Estimated by a model fitted to DFT

* TiO(20-1) [C2/m] on a ThCl<sub>4</sub>(001) [I4<sub>1</sub>/amd] substrate: estimated r2SCAN+rVV10 (remark: this method failed a lab check: work of separation) work of separation W<sub>sep</sub> 0.8 J/m2
* Hf(0001) [P6<sub>3</sub>/mmc] on a CdSnP<sub>2</sub>(110) [I-42d] substrate: estimated r2SCAN+rVV10 (remark: this method failed a lab check: work of separation) work of separation W<sub>sep</sub> 2.9 J/m2
* Gd<sub>2</sub>BiO<sub>2</sub>(103) [I4/mmm] on a Ba<sub>3</sub>Nb<sub>2</sub>O<sub>8</sub>(01-12) [R-3m] substrate: estimated r2SCAN+rVV10 (remark: this method failed a lab check: work of separation) work of separation W<sub>sep</sub> 1.1 J/m2
* Pt<sub>2</sub>Te<sub>3</sub>(0001) [R-3m] on a PdGe(011) [Pnma] substrate: estimated r2SCAN+rVV10 work of separation W<sub>sep</sub> 0.8 J/m2
* Hf<sub>5</sub>Si<sub>3</sub>(10-10) [P6<sub>3</sub>/mcm] on an YGe(111) [Cmcm] substrate: estimated r2SCAN+rVV10 work of separation W<sub>sep</sub> 2.4 J/m2
* Pm-3m TbHg(100) on P63/mmc Ho(10-10): estimated r2SCAN+rVV10 work of separation W<sub>sep</sub> 2.5 J/m2
* I4/mmm Ba2ZrO4(001) on Pnnm CaCl2(010): estimated r2SCAN+rVV10 work of separation W<sub>sep</sub> 0.4 J/m2
* Pm-3m BaNbO3(100) on I4/mcm Pt3Ge(101): estimated r2SCAN+rVV10 work of separation W<sub>sep</sub> 2.6 J/m2
* Pt<sub>2</sub>B(0001) [P6<sub>3</sub>/mmc] on a CoGa<sub>3</sub>(111) [P4<sub>2</sub>/mnm] substrate: estimated r2SCAN+rVV10 work of separation W<sub>sep</sub> 3.3 J/m2
* R-3m PdCoO2(0001) on Fm-3m SnTe(110): estimated r2SCAN+rVV10 (remark: this method failed a lab check: work of separation) work of separation W<sub>sep</sub> 2.6 J/m2
* Y<sub>2</sub>BiO<sub>2</sub>(101) [I4/mmm] on a Pd<sub>3</sub>Te<sub>2</sub>(110) [Cmcm] substrate: estimated r2SCAN+rVV10 work of separation W<sub>sep</sub> 1.5 J/m2
* P63/mmc NiSb(10-11) on F-43m ZnS(110): estimated r2SCAN+rVV10 (remark: this method failed a lab check: work of separation) work of separation W<sub>sep</sub> 0.9 J/m2
* P63/mmc Nb2GaC(0001) on Pm-3m PrHg(100): estimated r2SCAN+rVV10 work of separation W<sub>sep</sub> 3.1 J/m2
* Sm(0001) [P6<sub>3</sub>/mmc] on a Cu<sub>3</sub>Sn(100) [Pmmn] substrate: estimated r2SCAN+rVV10 work of separation W<sub>sep</sub> 2.6 J/m2
* W(110) [Im-3m] on an YSe(100) [Fm-3m] substrate: estimated r2SCAN+rVV10 work of separation W<sub>sep</sub> 1.9 J/m2
* TlBiS<sub>2</sub>(10-14) [R-3m] on a MoO<sub>3</sub>(100) [Pnma] substrate: estimated r2SCAN+rVV10 work of separation W<sub>sep</sub> 0.4 J/m2
* Fm-3m LaH2(111) on I41/a CaZnF4(001): estimated r2SCAN+rVV10 (remark: this method failed a lab check: work of separation) work of separation W<sub>sep</sub> 0.9 J/m2
* Pm-3m Ti3AlC(100) on Pnnm RuSb2(101): estimated r2SCAN+rVV10 (remark: this method failed a lab check: work of separation) work of separation W<sub>sep</sub> 2.9 J/m2
* TbMg(100) [Pm-3m] on a Re(10-11) [P6<sub>3</sub>/mmc] substrate: estimated r2SCAN+rVV10 work of separation W<sub>sep</sub> 3.7 J/m2
* P212121 BaSiO3(001) on Pnma GeS(100): estimated r2SCAN+rVV10 work of separation W<sub>sep</sub> 0.5 J/m2
* Pm-3m VTc(111) on F-43m AlSb(111)A: estimated r2SCAN+rVV10 (remark: this method failed a lab check: work of separation) work of separation W<sub>sep</sub> 3.7 J/m2
* V<sub>3</sub>Sn(110) [Pm-3n] on a Ni<sub>3</sub>Ge(110) [Pm-3m] substrate: estimated r2SCAN+rVV10 work of separation W<sub>sep</sub> 5.5 J/m2
* LaYO<sub>3</sub>(100) [Pnma] on a B<sub>6</sub>P(10-11) [R-3m] substrate: estimated r2SCAN+rVV10 work of separation W<sub>sep</sub> 2.6 J/m2
* ZnS(110) [F-43m] on a TiO<sub>2</sub>(112) [I4<sub>1</sub>/amd] substrate: estimated r2SCAN+rVV10 work of separation W<sub>sep</sub> 0.7 J/m2
* Fm-3m PbS(111) on R-3m RbSmS2(0001): estimated r2SCAN+rVV10 work of separation W<sub>sep</sub> 0.8 J/m2
* CdS(110) [F-43m] on a BaZnO<sub>2</sub>(10-10) [P3<sub>1</sub>21] substrate: estimated r2SCAN+rVV10 work of separation W<sub>sep</sub> 1.2 J/m2
* Au(111) [Fm-3m] on a TaGe<sub>2</sub>(10-10) [P6<sub>2</sub>22] substrate: estimated r2SCAN+rVV10 work of separation W<sub>sep</sub> 2.5 J/m2
* Sb<sub>2</sub>Te(0001) [P-3m1] on a Mg<sub>2</sub>Si(111) [Fm-3m] substrate: estimated r2SCAN+rVV10 (remark: this method failed a lab check: work of separation) work of separation W<sub>sep</sub> 0.7 J/m2
* PdAs<sub>2</sub>(111) [Pa-3] on a CdS(111)A [F-43m] substrate: estimated r2SCAN+rVV10 (remark: this method failed a lab check: work of separation) work of separation W<sub>sep</sub> 1.2 J/m2
* SrSb<sub>2</sub>O<sub>6</sub>(10-11) [P-31m] on a CaSb<sub>2</sub>O<sub>6</sub>(10-11) [P-31m] substrate: estimated r2SCAN+rVV10 work of separation W<sub>sep</sub> 2.3 J/m2
* GeTe(11-20) [R3m] on a Rb<sub>2</sub>PtS<sub>2</sub>(011) [Immm] substrate: estimated r2SCAN+rVV10 work of separation W<sub>sep</sub> 0.3 J/m2
* Pm-3m ScRh3(111) on I4/mmm Ba4Sb2O(101): estimated r2SCAN+rVV10 (remark: this method failed a lab check: work of separation) work of separation W<sub>sep</sub> 1.6 J/m2